crystal	symmetry	theory	remark	result
Na2HgSiSe2S2	No. 5	ML-r2SCAN meta-GGA	-	ε_∞ (r2SCAN) 5.1
Tl2Sc2TeS6	No. 12	ML-r2SCAN+rVV10	-	electron effective mass m* 0.7 m_e
AgBeGaTe3	No. 9	ML-DD-RSH-CAM with spin-orbit coupling	-	estimated energy band gap 1.6 eV
GaAs0.4375P0.4375Sb0.125/InGaAs (In content 12.5%) on In0.8125Ga0.1875P(001)	-	ML-HSE06 + SOC	this method failed a lab check	E_v(first layer) - E_v(second layer) 0.1 eV
Rb3SmP2O8	No. 4	ML-r2SCAN+rVV10	-	formation enthalpy -2.8 eV/atom
Mg2As2O5	No. 2	ML-HSE06 hybrid DFT	-	estimated energy band gap 4.5 eV
Ge23S27Se50 glass	-	ML-r2SCAN+D3	a learned potential made the glass	per-atom formation energy -0.1 eV/atom
TaNi2Ga/InAs(100) contact	-	ML-r2SCAN meta-GGA	-	specific interfacial energy 0.8 J m-2
amorphous B0.8Sc0.2O1.5 on SiGe	-	ML-r2SCAN with hybrid band edges	a learned potential made the glass; this method failed a lab check	E_c(insulator) - E_c(semiconductor) 3.4 eV
(113) Ca2C surface	No. 123	ML-r2SCAN meta-GGA	-	work function 2.7 eV
amorphous Ge44Si14Se42	-	ML-r2SCAN with HSE06's shift	a learned potential made the glass; this method failed a lab check	estimated Tauc gap energy E_T 0.9 eV
Si0.45Al0.29B0.26O0.69N0.69 glass	-	ML-r2SCAN+rVV10	a learned potential made the glass	ρ 2.7 g/cm3